Formula  Method  Result
Sr2Si (100) [Pnma] deposited on Ba2SnO4 (001) [I4/mmm]  ML-r2SCAN+rVV10 with HSE06 band edges  valence band discontinuity ΔEv (positive if higher in Sr2Si) 3.72 eV
InGaZnO4 (11-20) [R3m] deposited on Sb2Se3 (101) [Pnma]  ML-r2SCAN+rVV10 with HSE06 band edges  valence band discontinuity ΔEv (positive if higher in InGaZnO4) -1.70 eV
F-43m TiCoSb(110) on I4/mmm OsAl2(101), fit 3  ML-r2SCAN+rVV10 with HSE06 band edges  valence band discontinuity ΔEv (positive if higher in TiCoSb) -0.67 eV
AgGaSe2 (103) [I-42d] deposited on ZnO (10-10) [P6_3mc]  ML-r2SCAN+rVV10 with HSE06 band edges  valence band discontinuity ΔEv (positive if higher in AgGaSe2) 1.50 eV